Read every value below as a machine-learned estimate of what the stated method would give, not as a calculation or measurement. Some random noise has been added.

This section concerns one Te atom in place of a host Si atom at the Si(110) face beneath a layer of PdGa5 (remark: an idealized interface), whose energy of segregation (dopant at the optimal interface site minus dopant in the semiconductor) in estimated r2SCAN is about -2.0 eV.
For Nb at an interstitial site at the junction of IrSi (MnP type) and Si(110) (remark: an idealized interface), estimated r2SCAN gives the interfacial dopant segregation energy as -1.41 eV.
We consider the N interstitial at the interface of Si(001) with an overlayer of Ti (remark: an idealized interface), for which the estimated r2SCAN interfacial segregation energy is -2.6 eV.
We consider an interstitial Co atom at the LaPd3/Si(001) interface (remark: an idealized interface), for which the estimated r2SCAN segregation energy (best interface site versus semiconductor bulk, negative values favour pile-up) is -2.14 eV.
For reference, the estimated r2SCAN interface segregation energy for substitutional P on the Si site located at the Si(111)/Pd (fcc) boundary (remark: an idealized interface) is about -0.7 eV.
Density functional theory with estimated r2SCAN puts the segregation energy (negative when the best interface site is more stable than a site inside the semiconductor) for a substitutional Ga atom located at the Si(111)/ScPt boundary (remark: an idealized interface) at -0.93 eV.
If you need the segregation energy per dopant atom for F at an interstitial site sitting between the CaAl2 (relaxed from COD 1010450) film and the Si(001) surface (remark: an idealized interface), estimated r2SCAN gives -3.2 eV.
For one As atom in place of a host Si atom at the buried interface of Yb3Ge5-covered Si(111) (remark: an idealized interface), we find the estimated r2SCAN interface segregation energy (referenced to the dopant inside the semiconductor, negative if the best interface site attracts it) to be -0.8 eV.
In estimated r2SCAN, the segregation energy (final minus initial energy as the dopant leaves the semiconductor interior for the best interface site) associated with an extra Cr atom between lattice sites at the interface of Si(001) with an overlayer of Sn (remark: an idealized interface) is -0.6 eV.
